La6AgIn3Te14(20-21) surface in P3 | ML-r2SCAN+rVV10 | surface energy 0.60 J/m^2
Ta2In(101) surface in I4/mcm | ML-r2SCAN | surface energy 1.80 J/m^2
Ta3Se4(411) surface in Pnnm | ML-r2SCAN+rVV10 | surface energy 1.13 J/m^2
Cs2SnSe3(111) surface in Cc | ML-r2SCAN | surface energy 0.16 J/m^2
La12Ga20O47S(11-1) surface in P1 | ML-r2SCAN | surface energy 1.16 J/m^2
Ta8Ru(001) surface in P-1 | ML-r2SCAN+rVV10 | surface energy 3.09 J/m^2
LaHg(100) surface in P4/mmm | ML-r2SCAN+rVV10 | surface energy 1.11 J/m^2
PbSi7P10(01-1) surface in P1 | ML-r2SCAN | surface energy 0.75 J/m^2
AlPd2Pt2 in I4/mmm, (001) surface | ML-r2SCAN | surface energy 1.57 J/m^2
Li3DySb2(102) surface in I4/mmm | ML-r2SCAN | surface energy 0.60 J/m^2
Sr2Ni4PtB4 in Fmmm, (011) surface | ML-r2SCAN | surface energy 1.42 J/m^2
YCo2SiP(103) surface in I4mm | ML-r2SCAN | surface energy 1.64 J/m^2
CuBe2AlSe4(100) surface in I-4 | ML-r2SCAN | surface energy 0.85 J/m^2
ScRuAl5(001) surface in P4/mmm | ML-r2SCAN | surface energy 1.50 J/m^2
BeZn2P2(112) surface in I41/amd | ML-r2SCAN | surface energy 0.57 J/m^2
C14H12O8S in P-1, (001) surface | ML-r2SCAN+rVV10 | surface energy 0.13 J/m^2